{"compound": "Ge₂S₃Sc₆Te", "space_group": "I4mm", "method": "ML-r²SCAN+rVV10", "resistivity–mean free path product along the best axis [×10⁻¹⁶ Ω m²]": 19.6}
{"compound": "PdSiU", "space_group": "P4̄m2", "method": "ML-DFT-r2SCAN", "resistivity–mean free path product along the best axis [×10⁻¹⁶ Ω m²]": 42.2}
{"compound": "MnTi₃", "space_group": "Cmcm", "method": "ML-DFT-r2SCAN", "resistivity–mean free path product along the best axis [×10⁻¹⁶ Ω m²]": 13.3}
{"compound": "Ga₂La₈Ti", "space_group": "C2/m", "method": "ML-DFT-r2SCAN", "resistivity–mean free path product along the best axis [×10⁻¹⁶ Ω m²]": 25.6}
{"compound": "FeMo₁₄Rh", "space_group": "Amm2", "method": "ML-DFT-r2SCAN", "resistivity–mean free path product along the best axis [×10⁻¹⁶ Ω m²]": 12.2}
{"compound": "BiLa₂Mg₄Ni", "space_group": "Amm2", "method": "ML-DFT-r2SCAN", "resistivity–mean free path product along the best axis [×10⁻¹⁶ Ω m²]": 22.3}
{"compound": "N₂ScV", "space_group": "R3̄m", "method": "ML-DFT-r2SCAN", "resistivity–mean free path product along the best axis [×10⁻¹⁶ Ω m²]": 27.9}
{"compound": "HfTiCuMg", "space_group": "P4mm", "method": "ML-DFT-r2SCAN", "resistivity–mean free path product along the best axis [×10⁻¹⁶ Ω m²]": 15.6}
{"compound": "Rh7Ga3", "space_group": "C2/m", "method": "ML-DFT-r2SCAN", "resistivity–mean free path product along the best axis [×10⁻¹⁶ Ω m²]": 11.1}
{"compound": "Ca₂LaNSi", "space_group": "P4/mmm", "method": "ML-DFT-r2SCAN", "resistivity–mean free path product along the best axis [×10⁻¹⁶ Ω m²]": 308}
{"compound": "Ca2Mn3PdSn4", "space_group": "P-4m2", "method": "ML-DFT-r2SCAN", "resistivity–mean free path product along the best axis [×10⁻¹⁶ Ω m²]": 21.2}
{"compound": "AuCoPd₆", "space_group": "P4/mmm", "method": "ML-DFT-r2SCAN", "resistivity–mean free path product along the best axis [×10⁻¹⁶ Ω m²]": 8.3}
{"compound": "Ag₆Ca₆In₃Sr₁₁", "space_group": "Cmcm", "method": "ML-DFT-r2SCAN", "resistivity–mean free path product along the best axis [×10⁻¹⁶ Ω m²]": 35.0}
{"compound": "Hf3TaGe12Mo4W", "space_group": "I4/mcm", "method": "ML-DFT-r2SCAN", "resistivity–mean free path product along the best axis [×10⁻¹⁶ Ω m²]": 22.7}
{"compound": "HfNb₂Ta₂", "space_group": "R3̄m", "method": "ML-DFT-r2SCAN", "resistivity–mean free path product along the best axis [×10⁻¹⁶ Ω m²]": 6.24}
{"compound": "Si2Ni2Ag5Au5", "space_group": "P42/m", "method": "ML-DFT-r2SCAN", "resistivity–mean free path product along the best axis [×10⁻¹⁶ Ω m²]": 15.2}